A fitted model's guesses for real and hypothetical materials:

amorphous Ba52Mo39Ta9 oxide | ML-r²SCAN (remark: a learned potential made the glass) | total dielectric constant (electronic + ionic) 12
64.9SnO2-8.1Al2O3-15.1SrO-11.9TiO2 glass (mol%) | ML-r²SCAN (remark: a learned potential made the glass) | total dielectric constant (electronic + ionic) 14
Si0.6La0.4O0.686N0.743 glass | ML-r²SCAN (remark: a learned potential made the glass) | total dielectric constant (electronic + ionic) 16
36.5BaO-35.3HfO2-17.6Ta2O5-10.6MgO glass (mol%) | ML-r²SCAN (remark: a learned potential made the glass) | total dielectric constant (electronic + ionic) 15
Si0.89B0.11O0.973N0.648 glass | ML-r²SCAN (remark: a learned potential made the glass) | total dielectric constant (electronic + ionic) 5.3
60Y2O3-27Bi2O3-13La2O3 glass (mol%) | ML-r²SCAN (remark: a learned potential made the glass) | total dielectric constant (electronic + ionic) 21
28.1Bi2O3-56.1SrO-15.8B2O3 glass (mol%) | ML-r²SCAN (remark: a learned potential made the glass) | total dielectric constant (electronic + ionic) 15
amorphous Al61La31Te8 oxide | ML-r²SCAN (remark: a learned potential made the glass) | total dielectric constant (electronic + ionic) 14